Machine-learning estimates, not calculations

Within surrogate r²SCAN+rVV10, I41/amd Sn(110) on Fd-3m LaMg2(110) is found to have an ideal work of separation (W_sep) of 2.21 J m⁻². Within surrogate r²SCAN+rVV10, RuB2(110) grown on HfGe2(010) is found to have an ideal work of separation (W_sep) of 3.21 J m⁻². CuInSe2(101) grown on CaPtO3(010) was studied in surrogate r²SCAN+rVV10, where its ideal work of separation (W_sep) equals 1.17 J m⁻². CrB(010) grown on WC(11-20) was studied in surrogate r²SCAN+rVV10, where its ideal work of separation (W_sep) equals 5.7 J m⁻². NbTe2(20-1) grown on 4H SiC(11-20) was studied in surrogate r²SCAN+rVV10 (remark: this method failed a lab check: work of separation), where its ideal work of separation (W_sep) equals 0.43 J m⁻². IrO2(100) grown on TaTe2(20-1) was studied in surrogate r²SCAN+rVV10, where its ideal work of separation (W_sep) equals 0.49 J m⁻². Within surrogate r²SCAN+rVV10, P63/mcm Ti5Si3(0001) on P63/mmc CuS(0001) is found to have an ideal work of separation (W_sep) of 3.87 J m⁻². Within surrogate r²SCAN+rVV10, CrB4(101) grown on Pd3Te2(010) is found to have an ideal work of separation (W_sep) of 2.38 J m⁻². Within surrogate r²SCAN+rVV10, SnO2(100) grown on IrF3(10-14) is found to have an ideal work of separation (W_sep) of 2.23 J m⁻². bcc W(111) grown on AlB2-type YSi2(10-11) was studied in surrogate r²SCAN+rVV10, where its ideal work of separation (W_sep) equals 3.92 J m⁻². Within surrogate r²SCAN+rVV10, P-3m1 SiTe2(10-10) on I41/amd MoB(001) is found to have an ideal work of separation (W_sep) of 1.54 J m⁻². Within surrogate r²SCAN+rVV10, PtCoO2(0001) grown on IrGe4(0001) is found to have an ideal work of separation (W_sep) of 4.61 J m⁻². Ti3AlC(100) grown on Hf2Si(001) was studied in surrogate r²SCAN+rVV10, where its ideal work of separation (W_sep) equals 4.11 J m⁻². Within surrogate r²SCAN+rVV10, the TaSi2(11−21) (C40 type)/TiAl(101) interface (remark: this method has passed no lab check, and failed one on pairs that react) is found to have a separation work of 3.58 J m⁻². Within surrogate r²SCAN+rVV10, P4/mmm NbRu(111) on Fd-3m Si(100) (remark: this method failed a lab check: work of separation) is found to have an ideal work of separation (W_sep) of 4.5 J m⁻². AuZn(111) grown on Sb2S3(100) was studied in surrogate r²SCAN+rVV10 (remark: this method failed a lab check: work of separation), where its ideal work of separation (W_sep) equals 0.59 J m⁻².